Machine-learning estimates, not calculations

At the ML-r²SCAN+rVV10 level, P6/mmm NbAu2(10-11) on Pa-3 MgTe2(110) (remark: this method failed a lab check: work of separation) shows a work of interfacial separation of 1.59 J/m^2.
According to ML-r²SCAN+rVV10, hexagonal La(0001) on Hf3AlN(001) has a work of interfacial separation of 2.34 J/m^2.
According to ML-r²SCAN+rVV10, WO3(010) with a Nb(110) overlayer (remark: this method failed a lab check: a work of adhesion's change between two substrates) has a work of separation (WoS) of 2.61 J/m^2.
At the ML-r²SCAN+rVV10 level, R-3m Sb(0001) on P-3m1 Ba3MgNb2O9(0001) (remark: this method failed a lab check: work of separation) shows a work of interfacial separation of 0.42 J/m^2.
According to ML-r²SCAN+rVV10, Pm-3n Nb3Au(110) on Fm-3m VN(100) has a work of interfacial separation of 3.78 J/m^2.
According to ML-r²SCAN+rVV10, body-centered cubic W(110) on monoclinic MoTe2(001) has a work of interfacial separation of 1.64 J/m^2.
According to ML-r²SCAN+rVV10, trigonal La2O3(0001) on BAs(110) has a work of interfacial separation of 1.27 J/m^2.
At the ML-r²SCAN+rVV10 level, Ni3Sn4(001) on Yb(110) shows a work of interfacial separation of 2.04 J/m^2.
According to ML-r²SCAN+rVV10, Pm-3m TbHg(110) on I4/mcm Hf2Si(101) has a work of interfacial separation of 2.59 J/m^2.
At the ML-r²SCAN+rVV10 level, cubic La(111) on Nb(110) shows a work of interfacial separation of 2.78 J/m^2.
At the ML-r²SCAN+rVV10 level, C2/m Ni3Sn4(100) on Pnma Cr3C(011) shows a work of interfacial separation of 4.08 J/m^2.
At the ML-r²SCAN+rVV10 level, Mo2GaC(10-12) on Nb2AlC(10-10) shows a work of interfacial separation of 4.01 J/m^2.
According to ML-r²SCAN+rVV10, Mo-ended Mo3Si(110) with an AgMg(110) overlayer (remark: this method has passed no lab check, and failed one on pairs that react) has a work of separation (WoS) of 2.73 J/m^2.
At the ML-r²SCAN+rVV10 level, NiSb(10-10) on YRh2(110) shows a work of interfacial separation of 2.83 J/m^2.
At the ML-r²SCAN+rVV10 level, BaWO4(101) with a Cu(111) overlayer (remark: this method failed a lab check: a work of adhesion's change between two substrates) shows a work of separation (WoS) of 0.5 J/m^2.
According to ML-r²SCAN+rVV10, ThN(111) on CoAl(110) has a work of interfacial separation of 3.47 J/m^2.
At the ML-r²SCAN+rVV10 level, NiGe(001) on KTbS2(0001) (remark: this method failed a lab check: work of separation) shows a work of interfacial separation of 0.32 J/m^2.
According to ML-r²SCAN+rVV10, ZrPtGe(100) on Cu2CdSnS4(001) (remark: this method failed a lab check: work of separation) has a work of interfacial separation of 2.77 J/m^2.
According to ML-r²SCAN+rVV10, In(001) on ZnWO4(010) (remark: this method failed a lab check: work of separation) has a work of interfacial separation of 0.45 J/m^2.
At the ML-r²SCAN+rVV10 level, P4/mmm CuAu(001) on Pm-3m ThRh3(110) shows a work of interfacial separation of 4.13 J/m^2.
According to ML-r²SCAN+rVV10, CoSi2(110) on In4Sn3O12(001) (remark: this method failed a lab check: work of separation) has a work of interfacial separation of 2.07 J/m^2.
According to ML-r²SCAN+rVV10, Imma BaAg2(011) on P63/mmc Ru(0001) has a work of interfacial separation of 2.21 J/m^2.
At the ML-r²SCAN+rVV10 level, YGe3(010) on BaSnO3(110) (remark: this method failed a lab check: work of separation) shows a work of interfacial separation of 2.46 J/m^2.
According to ML-r²SCAN+rVV10, ZrRu(110) on Nb3Se4(10-10) has a work of interfacial separation of 1.95 J/m^2.
At the ML-r²SCAN+rVV10 level, TiSi(110) with a Ce(111) overlayer (remark: this method has passed no lab check, and failed one on pairs that react) shows a work of separation (WoS) of 2.54 J/m^2.
At the ML-r²SCAN+rVV10 level, RhTe(10-10) on Ba3V2O8(0001) (remark: this method failed a lab check: work of separation) shows a work of interfacial separation of 0.29 J/m^2.
At the ML-r²SCAN+rVV10 level, P4/mmm BaNb4O6(001) on I4/mmm Ca4As2O(001) (remark: this method failed a lab check: work of separation) shows a work of interfacial separation of 0.93 J/m^2.
According to ML-r²SCAN+rVV10, Cmcm Nb2B3(111) on Im-3m Na(110) has a work of interfacial separation of 1.32 J/m^2.
At the ML-r²SCAN+rVV10 level, Ca(111) on SrO-ended SrTiO3(001) (cubic perovskite structure) (remark: this method failed a lab check: a work of adhesion's change between two substrates) shows a work of separation (WoS) of 0.62 J/m^2.
According to ML-r²SCAN+rVV10, Pm-3m Pd3Sn(100) on Pm-3m NdHg(100) has a work of interfacial separation of 3.95 J/m^2.
At the ML-r²SCAN+rVV10 level, Ama2 Sr2SnS4(010) on Pnma Sr3SiO(001) shows a work of interfacial separation of 1.57 J/m^2.
At the ML-r²SCAN+rVV10 level, Nb3Te4(10-10) on zinc-blende BN(100) (remark: this method failed a lab check: work of separation) shows a work of interfacial separation of 1.71 J/m^2.